Estimated by a model fitted to DFT

At the ML-estimated r²SCAN+rVV10 level, RuO<sub>2</sub> (100) covered by Ni<sub>3</sub>N (11-21) shows a work of separation of 2.2 J/m².
According to ML-estimated r²SCAN+rVV10, Ta (110) covered by CrO<sub>2</sub> (100) has a work of separation of 3.9 J/m².
According to ML-estimated r²SCAN+rVV10, hexagonal NbN (10-10) covered by Mo<sub>3</sub>Si (110) has a work of separation of 3.4 J/m².
According to ML-estimated r²SCAN+rVV10, AuBr (001) covered by CrB (111) (remark: this method failed a lab check: work of separation) has a work of separation of 0.5 J/m².
According to ML-estimated r²SCAN+rVV10, Fm-3m ThGe(100) on Fm-3m Rh(100) has a work of separation of 4.1 J/m².
At the ML-estimated r²SCAN+rVV10 level, δ-NbN (100) covered by V<sub>3</sub>Si (111) shows a work of separation of 3.5 J/m².
At the ML-estimated r²SCAN+rVV10 level, NbB<sub>2</sub> (10-11) covered by LaRu<sub>2</sub> (110) shows a work of separation of 3.9 J/m².
At the ML-estimated r²SCAN+rVV10 level, IrGe (101) covered by Mg (10-10) shows a work of separation of 2.4 J/m².
At the ML-estimated r²SCAN+rVV10 level, TiSi<sub>2</sub> (010) [Cmcm] covered by ZrB<sub>12</sub> (110) shows a work of separation of 3.9 J/m².
According to ML-estimated r²SCAN+rVV10, R-3m CdCN2(11-20) on Pca21 ZrO2(210) has a work of separation of 1.4 J/m².
At the ML-estimated r²SCAN+rVV10 level, HfTe<sub>5</sub> (010) covered by Gd<sub>2</sub>BiO<sub>2</sub> (101) shows a work of separation of 0.8 J/m².
According to ML-estimated r²SCAN+rVV10, P6/mmm TiB2(10-12) on F-43m BeSe(110) (remark: this method failed a lab check: work of separation) has a work of separation of 1.6 J/m².
At the ML-estimated r²SCAN+rVV10 level, the TiAl (101)/Sn-ended CaSnO<sub>3</sub> (010) interface (remark: this method failed a lab check: a work of adhesion's change between two substrates) shows a work of separation of 3.6 J/m².
At the ML-estimated r²SCAN+rVV10 level, Na (110) covered by PtCoO<sub>2</sub> (11-20) shows a work of separation of 1.6 J/m².
According to ML-estimated r²SCAN+rVV10, Ba<sub>2</sub>Nb<sub>5</sub>O<sub>9</sub> (001) covered by TaSi<sub>2</sub> (0001) has a work of separation of 1.9 J/m².
According to ML-estimated r²SCAN+rVV10, ScF<sub>3</sub> (100) covered by Cu (100) (remark: this method failed a lab check: work of separation) has a work of separation of 0.5 J/m².
According to ML-estimated r²SCAN+rVV10, Fm-3m Rh(111) on P63/mmc MoSe2(0001) (remark: this method failed a lab check: work of separation) has a work of separation of 1.5 J/m².
At the ML-estimated r²SCAN+rVV10 level, PtCoO<sub>2</sub> (01-12) covered by Cu<sub>3</sub>Sn (001) shows a work of separation of 1.6 J/m².
At the ML-estimated r²SCAN+rVV10 level, NbIr (110) covered by ZrSi (010) shows a work of separation of 4.1 J/m².
According to ML-estimated r²SCAN+rVV10, P21/c As2Se3(010) on P42/mnm FeGa3(001) has a work of separation of 1 J/m².
According to ML-estimated r²SCAN+rVV10, Zr<sub>2</sub>Ni (101) covered by MgAg (111) has a work of separation of 2.6 J/m².
At the ML-estimated r²SCAN+rVV10 level, BeTe (111)A covered by Bi (0001) (remark: this method failed a lab check: work of separation) shows a work of separation of 0.4 J/m².
At the ML-estimated r²SCAN+rVV10 level, Ge (100) covered by MgSiAs<sub>2</sub> (110) shows a work of separation of 1 J/m².
At the ML-estimated r²SCAN+rVV10 level, P-421m BaSe3(100) on R-3m RbLaSe2(11-20) shows a work of separation of 0.5 J/m².